Machine-learning estimates, not calculations

B2 TiRe(111)/cubic FeNi₃(111)
functional: ML-r²SCAN+rVV10
work of separation (WoS): 4.7 J m-2

P63/mmc NiAs(10-10) on P42/nmc HfO2(100)
functional: ML-r²SCAN+rVV10
remark: this method failed a lab check: work of separation
work of separation (WoS): 0.89 J m-2

tetragonal TiAl₃(101)/tetragonal ZrSiS(001)
functional: ML-r²SCAN+rVV10
work of separation (WoS): 1.52 J m-2

α-Al(100)/α-SnWO₄(010)
functional: ML-r²SCAN+rVV10
remark: this method failed a lab check: work of separation
work of separation (WoS): 0.41 J m-2

bcc Nb(110)/cubic SnTe(111)
functional: ML-r²SCAN+rVV10
remark: this method failed a lab check: work of separation
work of separation (WoS): 2.48 J m-2

Pm-3m LuPd(100) on I4/mmm NbGa3(112)
functional: ML-r²SCAN+rVV10
work of separation (WoS): 3 J m-2

R-3m HgIn(10-14) on Pnma ZrPtGe(100)
functional: ML-r²SCAN+rVV10
work of separation (WoS): 2.62 J m-2

Cu₃Au(111)–tugarinovite-type WO₂(100) interface
functional: ML-r²SCAN+rVV10
remark: this method has passed no lab check, and failed one on pairs that react
interfacial cleavage energy: 1.47 J m-2

CsCl-type PrHg(100)/monoclinic Pt₃Si(110)
functional: ML-r²SCAN+rVV10
work of separation (WoS): 3.58 J m-2

P63/mmc LiO(0001) on R-3 MgPSe3(0001)
functional: ML-r²SCAN+rVV10
work of separation (WoS): 0.34 J m-2

Cmcm ZrSi2(021) on Im-3m W(110)
functional: ML-r²SCAN+rVV10
work of separation (WoS): 4.05 J m-2

C2/m Pt3Si(11-1) on Fm-3m Pd(100)
functional: ML-r²SCAN+rVV10
work of separation (WoS): 3.56 J m-2